Surrogate-model predictions

ML-predicted r2SCAN+rVV10 predicts that a BaSnO$_{3}$(100) [Pm$\bar{3}$m]/Co$_{3}$O$_{4}$(100) [Fd$\bar{3}$m] stack has a work of interfacial separation of 2.2 J/m^2.

ML-predicted r2SCAN+rVV10 gives Ta-terminated TaN(10$\bar{1}$1) (tungsten carbide structure) covered by In(101) (remark: this method has passed no lab check, and failed one on pairs that react) a work of separation (WoS) of 2.8 J/m^2.